ML estimates for real and hypothetical materials:

Task: estimate the ML-r²SCAN result for AlCu on an Al2O3 substrate, with 4.5 O/nm² at the interface (remark: a learned potential made the glass; this method failed a lab check).
Answer: effective metal work function 4.0 eV

Task: estimate the ML-r2SCAN+rVV10 result for Ge16H18Cl2O2Sn in #2.
Answer: hole eff. mass 2.1 m_e

Task: estimate the ML-HSE06 result for Sb on Sn's site in Cu2SnGeS4 in Pmn21 (remark: further charges may be stable).
Answer: E(0/1+) - E_VBM 1.0 eV

Task: estimate the ML-HSE06+D3 result for a neutral sulfur-site vacancy in enargite-type Cu3SbS4 (S-rich growth conditions).
Answer: defect formation enthalpy ΔHf 1.0 eV

Q: What does ML-r²SCAN give for a single vanadium impurity atom in ruthenium in #223?
A: The dissolution energy from the elemental solute is -0.9 eV.

Q: What does ML-r2SCAN+rVV10 with HSE06 band edges give for hexagonal Zr5Si3(10-10) on an orthorhombic Te2SO7(010) substrate (remark: this method failed a lab check)?
A: The electron injection barrier is 2.3 eV.

Q: What does ML-r2SCAN+rVV10 give for La4Co2CI5 in C2/m?
A: The bulk modulus is 27 GPa.

Q: What does ML-r2SCAN+rVV10 give for the tetragonal Bi2O2Se(101)/cubic PbSe(110) interface (remark: this method failed a lab check)?
A: The ideal work of separation is 0.5 J/m².

Task: estimate the ML model of a dielectric-dependent hybrid + SOC result for PbZr0.5Hf0.5O3/BiInO3 on KNbO3(001) (remark: this method failed a lab check).
Answer: conduction band offset of BiInO3 with respect to PbZr0.5Hf0.5O3 0.5 eV

Task: estimate the ML-r²SCAN result for PdBi2 deposited on Si(111), with interfacial B.
Answer: interface energy per unit area 0.6 J/m²

Q: What does ML-r2SCAN+rVV10 give for Ra3CaS4 (radium calcium sulfide) in #65?
A: The average electron effective mass is 0.5 m_e.

Task: estimate the ML-r2SCAN+rVV10 with HSE06 band edges result for monolayer Sb2Te3 on CoSi2(111) (remark: this method failed a lab check).
Answer: electron injection barrier 0.0 eV